A fitted model's guesses:

| crystal | space group | case | method | remark | result |
|---|---|---|---|---|---|
| SrV₂O₆ (strontium metavanadate) | P2₁/c | - | ML-r2SCAN meta-GGA | - | m_h 4.5 m₀ |
| AgAlTe2 | I-42d | Te on Al's site | ML-r2SCAN+rVV10 with HSE06 band edges | further charges may be stable | (+/0) donor level above the valence band 0.56 eV |
| amorphous GeO₂/Ta₂O₅-doped TiO₂ (13.8 mol% GeO₂ and 6.4 mol% Ta₂O₅) | - | - | ML-r2SCAN with HSE06's shift | a learned potential made the glass; this method failed a lab check | estimated Tauc-plot optical bandgap 4.12 eV |
| Zn₂SnO₄(001) [spinel (100)] with a RbCl(110) overlayer | - | - | ML-r2SCAN+rVV10 | this method failed a lab check | work of separation (WoS) 0.71 J m⁻² |
| Ba₂C₃ | C2/m | (001) surface plane | ML-r2SCAN meta-GGA | - | adsorption energy E_ads of O at the r2SCAN level -0.44 eV |
| GeSe₃ | P4₃ | point defect V_Ge | ML-HSE06 hybrid DFT | further charges may be stable | (+/0) donor level above the valence band 0.54 eV |
| Ca₂Mg₂Cu₂Ni₁₇Pd₂ | R3̄m | (112̄3) surface plane | ML-r2SCAN meta-GGA | - | surface energy per unit area 1.77 J m⁻² |
| Ca8As3PI4 | R-3m | - | ML-r2SCAN+rVV10 | - | formation energy per atom -1.66 eV atom⁻¹ |
| InAs–a-Ge₀.₉Al₀.₁O₁.₉₅ interface | - | - | ML-r2SCAN with hybrid band edges | a learned potential made the glass; this method failed a lab check | CBO (Ge₀.₉Al₀.₁O₁.₉₅ minus InAs) 2.35 eV |
| In₂SnO₅ | Cmcm | point defect Si_Sn | ML-HSE06 hybrid DFT | further charges may be stable | (+/0) donor level above the valence band 0.96 eV |
| Ba3(BO3)P | P63/mmc | - | ML-HSE06 hybrid DFT | - | high-frequency dielectric constant ε_∞ 4.59 |
| Nb3Ga2 on Si(110) | - | - | ML-r2SCAN with HSE06 band edges | this method failed a lab check | Schottky barrier height for electrons 0.36 eV |
| Tl(0001) deposited on Al₂O₃(100) (β-gallia structure) | - | - | ML-r2SCAN+rVV10 | this method failed a lab check | interfacial cleavage energy 0.38 J m⁻² |
| Y₃HfNb₄Os₄ | P4/mmm | - | ML-r2SCAN meta-GGA | - | shear modulus 65 GPa |
| NiAl(110) deposited on WO₃(010) (monoclinic tungsten trioxide type) | - | - | ML-r2SCAN+rVV10 with HSE06 band edges | - | Schottky barrier height for electrons -0.10 eV |
| AlZn | Pm3̄m | (111) surface plane | ML-r2SCAN meta-GGA | - | electron work function 4.20 eV |